Neural-network predictions for known or invented materials (not first-principles results)

Calculations on a neutral oxygen vacancy (V_O) in trigonal Rb2MgNiGe2O7 (space group No. 149) (oxygen-rich environment) with ML-r²SCAN+U yield a ΔE_f of 3.98 eV.
Calculations on a neutral copper vacancy (V_Cu) in tetragonal HfCuTe4Pd2 (space group No. 121) (copper-rich environment) with ML-DFT-r2SCAN yield a ΔE_f of 0.73 eV.
Calculations on a neutral oxygen vacancy (V_O) in rhombohedral BaLaMgRuO6 (space group No. 146) (oxygen-rich environment) with ML-DFT-r2SCAN yield a ΔE_f of 4.02 eV.
With ML-r²SCAN+U, we obtain for a neutral oxygen vacancy (V_O) in triclinic NaLi2Mn3Al6O15 (space group No. 2) (oxygen-rich environment) a ΔE_f of 4.18 eV.
Calculations on a neutral rhodium vacancy (V_Rh) in cubic ScRh2Al (space group No. 225) (rhodium-rich environment) with ML-DFT-r2SCAN yield a ΔE_f of 2.35 eV.
With ML-DFT-r2SCAN, we obtain for a neutral ruthenium vacancy (V_Ru) in tetragonal La3Co2Ni3As6Ru (space group No. 129) (ruthenium-rich environment) a ΔE_f of 0.77 eV.
With ML-DFT-r2SCAN, we obtain for a neutral manganese vacancy (V_Mn) in orthorhombic MnFe2 (space group No. 63) (manganese-rich environment) a ΔE_f of 1.78 eV.
With ML-DFT-r2SCAN, we obtain for a neutral lanthanum vacancy (V_La) in cubic Li3La3W2O12 (space group No. 230) (lanthanum-rich environment) a ΔE_f of 13.81 eV.
Calculations on a neutral tellurium vacancy (V_Te) in orthorhombic AgScTe2 (space group No. 19) (tellurium-rich environment) with ML-r²SCAN+rVV10 yield a ΔE_f of 2.27 eV.
Calculations on a neutral lanthanum vacancy (V_La) in orthorhombic LaRhZn2 (space group No. 63) (lanthanum-rich environment) with ML-DFT-r2SCAN yield a ΔE_f of 3.30 eV.
Calculations on a neutral O vacancy in K2WO4 (space group Fd-3m) (O-rich) with ML-DFT-r2SCAN yield a ΔE_f of 5.27 eV.
Calculations on a neutral strontium vacancy (V_Sr) in tetragonal SrCuMg3 (space group No. 107) (strontium-rich environment) with ML-DFT-r2SCAN yield a ΔE_f of 2.21 eV.
With ML-r²SCAN+rVV10, we obtain for a neutral selenium vacancy (V_Se) in rhombohedral Sc2GeTe3Se (space group No. 160) (selenium-rich environment) a ΔE_f of 3.87 eV.
With ML-DFT-r2SCAN, we obtain for a neutral oxygen vacancy (V_O) in orthorhombic ScIn7Pb4O16 (space group No. 40) (oxygen-rich environment) a ΔE_f of 3.63 eV.
Calculations on a neutral sulfur vacancy (V_S) in tetragonal Ba3Sc2S2As2O5 (space group No. 139) (sulfur-rich environment) with ML-DFT-r2SCAN yield a ΔE_f of 2.86 eV.
With ML-DFT-r2SCAN, we obtain for a neutral oxygen vacancy (V_O) in trigonal HoAlTeO6 (space group No. 149) (oxygen-rich environment) a ΔE_f of 3.51 eV.